monoclinic Mn₂Pd₈Sb in C2/m / ML-r²SCAN / predicted band-gap energy: 0.00 eV
hexagonal CaTiV₂GaBi in P6₃/mmc / ML-r²SCAN / bulk modulus: 67 GPa
tetragonal Ti₃GeO₈ in I4̄2m, Cl substituting for O / ML-r²SCAN with HSE06 band edges (remark: further charges may be stable) / (1+/0) charge transition level above the VBM: 3.85 eV
amorphous 76B₂O₃·24Bi₂O₃ / ML-r²SCAN+rVV10 (remark: a learned potential made the glass) / formation energy E_f: -2.21 eV atom⁻¹
tetragonal Ba₂SrTi₆Os₆ in I4/mmm / ML-r²SCAN / rigidity modulus: 30.5 GPa
orthorhombic BaAgScS₃ in Cmcm / ML-r²SCAN / hole eff. mass: 0.77 m_e
cubic CaAl₂O₄ in Fd3̄m / ML-r²SCAN0 / static εr: 9.8
Pnnm InS(010) on Fd-3m Ge(110), fit 2 / ML-r²SCAN+rVV10 (remark: this method failed a lab check) / ideal work of separation: 1.42 J m-2